Throughout this document, values are a machine-learned model's estimates of what the named functional would produce, not calculations or measurements. Some random noise has been added.

Estimated relaxed work of separation for thallium (0001)/rhombohedral MoB2-structured molybdenum diboride (01-12) with zirconium impurities at 1.2e15 cm⁻² between film and substrate (remark: not checked against measurements) (estimated r²SCAN): 1.6 J/m^2.
According to estimated HSE06, the Eb for neutral defects (isolated defects minus complex) for Ru_i–Ru_Hf in ferroelectric orthorhombic hafnia equals about 5.5 eV.
System: the dopant-decorated vacancy Ge3AlV in diamond cubic Si (Fd-3m) (remark: all defects neutral); functional: estimated HSE06; total cluster binding energy: 2.8 eV.
Estimated HSE06 predicts the binding energy of the complex (positive = bound) for neutral pair from neutral constituents for a Sr substitutional on Al adjacent to a N monovacancy (Sr_Al–V_N) in wurtzite AlN to be 5.2 eV.
The value we adopt for the estimated r²SCAN+rVV10 relaxed work of separation of hafnium oxide (-111) (baddeleyite type) coated with copper (001), with a sheet density of 4.6e14 manganese atoms per cm² at the boundary (remark: this method failed a lab check: a work of adhesion's change between two substrates) is 1.55 J/m^2.
With the estimated r²SCAN functional, the minimum segregation energy (interface minus semiconductor interior, at the most favourable site) for an interstitial ruthenium atom at the YPb2/silicon (001) interface (remark: an idealized interface) works out to about -2.16 eV.
For the Fe_Ti–Ga_Ti center in anatase (titania), we find the estimated HSE06 binding energy (positive if they attract) (between neutral defects) to be about 0.7 eV.
The interface segregation energy (lowest-energy interface site minus semiconductor bulk site) for scandium at an interstitial site at the interface of silicon (110) with an overlayer of HfOs (remark: an idealized interface), according to estimated r²SCAN, is -2.17 eV.
The estimated r²SCAN data give the energy of segregation (dopant at the optimal interface site minus dopant in the semiconductor) for the silver/germanium (110) heterointerface hosting a single gold interstitial (remark: an idealized interface) as about -1.4 eV.
Entry for a Te dopant on an O site complexed with the F interstitial in α-stannous oxide (P4/nmm, #129): estimated HSE06 pairing energy for neutral pair from neutral constituents (positive if bound) = 0.5 eV.
Estimated r²SCAN puts the separation energy per unit area (after relaxation, impurity kept on the side that minimizes the energy) for ruthenium (0001)/γ-LiAlO2-structured lithium aluminate (100) with 12.5 atoms/nm² of zirconium between film and substrate (remark: not checked against measurements) at 1.16 J/m^2.
For a film of titanium nitride (001) on C-terminated ζ-Fe2N-structured ditungsten carbide (110) with a sheet density of 3.8e14 boron atoms per cm² at the interface (remark: not checked against measurements), we find the estimated r²SCAN relaxed separation work to be 1.65 J/m^2.
